{"formula": "Eu2B2O5", "sg": "P21/c", "xc": "ML-r²SCAN, quasi-harmonic to first order", "r²SCAN orientation-averaged coefficient of linear thermal expansion at 300 K [×10⁻⁶ K⁻¹]": 12}
{"formula": "ReCo", "sg": "R32", "xc": "ML-r²SCAN, quasi-harmonic to first order", "r²SCAN orientation-averaged coefficient of linear thermal expansion at 300 K [×10⁻⁶ K⁻¹]": 7}
{"formula": "tetragonal SnCdBeMgSe2S2", "sg": "#123", "xc": "ML-r2SCAN", "average linear thermal expansion coefficient at 300 K [×10⁻⁶ K⁻¹]": 14}
{"formula": "hexagonal FeMnLa3Se7", "sg": "#173", "xc": "ML-r2SCAN", "average linear thermal expansion coefficient at 300 K [×10⁻⁶ K⁻¹]": 13}
{"formula": "tetragonal P4Pd2Rh5Au2", "sg": "#87", "xc": "ML-r²SCAN, quasi-harmonic to first order", "r²SCAN orientation-averaged coefficient of linear thermal expansion at 300 K [×10⁻⁶ K⁻¹]": 11}
{"formula": "cubic Y4TaHf", "sg": "#216", "xc": "ML-r²SCAN, quasi-harmonic to first order", "r²SCAN orientation-averaged coefficient of linear thermal expansion at 300 K [×10⁻⁶ K⁻¹]": 8}
{"formula": "Nb5Te8", "sg": "C2/m", "xc": "ML-r²SCAN, quasi-harmonic to first order", "r²SCAN orientation-averaged coefficient of linear thermal expansion at 300 K [×10⁻⁶ K⁻¹]": 12}
{"formula": "tetragonal Ge5Te4", "sg": "#87", "xc": "ML-r²SCAN, quasi-harmonic to first order", "r²SCAN orientation-averaged coefficient of linear thermal expansion at 300 K [×10⁻⁶ K⁻¹]": 19}
{"formula": "cubic SnZn26S27", "sg": "#216", "xc": "ML-r²SCAN, quasi-harmonic to first order", "r²SCAN orientation-averaged coefficient of linear thermal expansion at 300 K [×10⁻⁶ K⁻¹]": 8}
{"formula": "rhombohedral AgIn5ZnSr24", "sg": "#148", "xc": "ML-r²SCAN, quasi-harmonic to first order", "r²SCAN orientation-averaged coefficient of linear thermal expansion at 300 K [×10⁻⁶ K⁻¹]": 19}
{"formula": "monoclinic CoFeSi2", "sg": "#4", "xc": "ML-r²SCAN, quasi-harmonic to first order", "r²SCAN orientation-averaged coefficient of linear thermal expansion at 300 K [×10⁻⁶ K⁻¹]": 9}
{"formula": "tetragonal Sn5Ni6V5Nb", "sg": "#115", "xc": "ML-r²SCAN, quasi-harmonic to first order", "r²SCAN orientation-averaged coefficient of linear thermal expansion at 300 K [×10⁻⁶ K⁻¹]": 9}
{"formula": "GdLaO3", "sg": "R-3", "xc": "ML-r²SCAN, quasi-harmonic to first order", "r²SCAN orientation-averaged coefficient of linear thermal expansion at 300 K [×10⁻⁶ K⁻¹]": 7}
{"formula": "monoclinic InBiSrBaO6", "sg": "#7", "xc": "ML-r2SCAN", "average linear thermal expansion coefficient at 300 K [×10⁻⁶ K⁻¹]": 10}
{"formula": "monoclinic Al7O9", "sg": "#11", "xc": "ML-r2SCAN", "average linear thermal expansion coefficient at 300 K [×10⁻⁶ K⁻¹]": 6}
{"formula": "rhombohedral NiBa3Te4", "sg": "#148", "xc": "ML-r²SCAN+U", "average linear thermal expansion coefficient at 300 K [×10⁻⁶ K⁻¹]": 18}